Estimates, from a fitted model

Columns: ML-estimated C_11 [GPa]; ML-estimated melting point [kelvin]
tantalum copper lead oxide Ta$_2$CuPb$_3$O$_9$: 190 1528
Mo$_4$Sm$_4$B$_2$O$_{17}$: 280 1777
HfTi2VAu: 210 1592
cobalt(II) telluride: 140 1293
Gd-Ho compound Gd$_{0.95}$Ho$_{0.05}$: 67 1490
K3HgF4: 61 882
lithium zirconium fluoride LiZrF5: 80 971
EuCdSb: 80 1311
Rb0.99Cs0.01NiCl3: 38 971
Ga0.7Sc0.3N: 290 2061
CoAu2O4: 220 1250
lanthanum barium titanium oxide La$_{0.48}$Ba$_{0.52}$TiO$_3$ (Pm$\bar{3}$m, #221): 290 2209
iron rhenium phosphide FeRe$_6$P$_{15}$: 340 1793
GaSi: 120 711
Al0.784Ir0.016Co6.32W0.88: 280 1548
Al-Nb-Pd compound AlNbPd$_2$: 210 1750